Estimates, from a fitted model

For each compound: ML-estimated thermal conductivity [W/(cm K)]; ML-estimated bulk modulus [GPa]
CdSr₂S₃ | 0.016 54
CuIn₀.₅Sn₁.₅S₄ | 0.014 64
Al₀.₇B₀.₃As | 0.25 88
O(FePd3)4 | 0.27 184
Ga₂PrF₉ | 0.024 56
ZnMoS4 | 0.036 26.3
LaCuSeS | 0.012 68
RhAl₂ | 0.44 149
PdTmSb | 0.030 100
La₃Sb₅PdSe₆O₉ | 0.015 57
Ba2.97Sr0.03GeO | 0.0055 43.4
Ni₈Zn₄Ca₃ | 0.43 100
SrAlTe2 | 0.015 33.1
Cu3NbS3.46Se0.54 | 0.028 44.8
KGdS₂O₈ | 0.026 54
Ni₃Be₄Mn₃Ge₃C₂ | 0.13 147